{"compound": "NaNbO3–PbTi0.75Ge0.25O3 heterointerface, (001) orientation, at the in-plane lattice constant of PrScO3", "method": "an ML model of a dielectric-dependent hybrid + SOC", "remark": "this method failed a lab check", "conduction band step from NaNbO3 to PbTi0.75Ge0.25O3 [eV]": 0.22}
{"compound": "La0.5Bi0.5Ga0.5In0.5O3–Ca0.5Pb0.5SnO3 heterointerface, (001) orientation, at the in-plane lattice constant of NdGaO3", "method": "an ML model of a dielectric-dependent hybrid + SOC", "remark": "this method failed a lab check", "conduction band step from La0.5Bi0.5Ga0.5In0.5O3 to Ca0.5Pb0.5SnO3 [eV]": -0.51}
{"compound": "β-Al1.25In0.25Ga0.5O3/β-Al1.5Ga0.5O3 on β-AlGaO3(−201)", "method": "an ML model of a dielectric-dependent hybrid + SOC", "remark": "this method failed a lab check", "conduction band step from β-Al1.25In0.25Ga0.5O3 to β-Al1.5Ga0.5O3 [eV]": 0.51}
{"compound": "β-Al1.25In0.25Ga0.5O3–β-Al1.25In0.5Ga0.25O3 heterointerface, (010) orientation, at the in-plane lattice constant of β-Al0.75Ga1.25O3", "method": "an ML model of a dielectric-dependent hybrid + SOC", "remark": "this method failed a lab check", "conduction band step from β-Al1.25In0.25Ga0.5O3 to β-Al1.25In0.5Ga0.25O3 [eV]": -0.41}
{"compound": "SrSnO3–LaYO3 heterointerface, (001) orientation, at the in-plane lattice constant of CaTiO3", "method": "an ML model of a dielectric-dependent hybrid + SOC", "remark": "this method failed a lab check", "conduction band step from SrSnO3 to LaYO3 [eV]": 2.88}
{"compound": "SrSnO3–Na0.5Ag0.5TaO3 heterointerface, (001) orientation, at the in-plane lattice constant of SrTiO3", "method": "an ML model of a dielectric-dependent hybrid + SOC", "remark": "this method failed a lab check", "conduction band step from SrSnO3 to Na0.5Ag0.5TaO3 [eV]": -0.12}
{"compound": "PbSnO3–LaSc0.25Y0.75O3 heterointerface, (001) orientation, at the in-plane lattice constant of PbHfO3", "method": "an ML model of a dielectric-dependent hybrid + SOC", "remark": "this method failed a lab check", "conduction band step from PbSnO3 to LaSc0.25Y0.75O3 [eV]": 3.17}
{"compound": "PbSn0.75Ti0.25O3–PbZr0.5Ti0.5O3 heterointerface, (001) orientation, at the in-plane lattice constant of Sr0.5Pb0.5Hf0.75Ge0.25O3", "method": "an ML model of a dielectric-dependent hybrid + SOC", "remark": "this method failed a lab check", "conduction band step from PbSn0.75Ti0.25O3 to PbZr0.5Ti0.5O3 [eV]": 0.11}
{"compound": "BiScO3–SrHf0.25Ti0.75O3 heterointerface, (001) orientation, at the in-plane lattice constant of BaSn0.75Ge0.25O3", "method": "an ML model of a dielectric-dependent hybrid + SOC", "remark": "this method failed a lab check", "conduction band step from BiScO3 to SrHf0.25Ti0.75O3 [eV]": -0.47}
{"compound": "BiScO3–Ba0.5Pb0.5ZrO3 heterointerface, (001) orientation, at the in-plane lattice constant of SrHfO3", "method": "an ML model of a dielectric-dependent hybrid + SOC", "remark": "this method failed a lab check", "conduction band step from BiScO3 to Ba0.5Pb0.5ZrO3 [eV]": 0.64}
{"compound": "KTa0.5Nb0.5O3–NaSbO3 heterointerface, (001) orientation, at the in-plane lattice constant of KSbO3", "method": "an ML model of a dielectric-dependent hybrid + SOC", "remark": "this method failed a lab check", "conduction band step from KTa0.5Nb0.5O3 to NaSbO3 [eV]": -0.79}
{"compound": "β-Al1.25In0.5Ga0.25O3–β-ScInO3 heterointerface, (−201) orientation, at the in-plane lattice constant of β-Al0.5In0.25Ga1.25O3", "method": "an ML model of a dielectric-dependent hybrid + SOC", "remark": "this method failed a lab check", "conduction band step from β-Al1.25In0.5Ga0.25O3 to β-ScInO3 [eV]": -0.07}